These calculated values have been blurred a little, so none is exact

approximate HSE06 gives an aluminum substitutional on hafnium adjacent to a lanthanum substitutional on hafnium (Al_Hf–La_Hf) in polar orthorhombic HfO2 in Pca2_1 (remark: the host may rearrange around Al_Hf–La_Hf(+1); the host may rearrange around La_Hf(+1)) an E_bind (Al_Hf^{×} + La_Hf^{•} ⇌ (Al_Hf–La_Hf)^{•}, energy released on pairing) of 1.08 eV.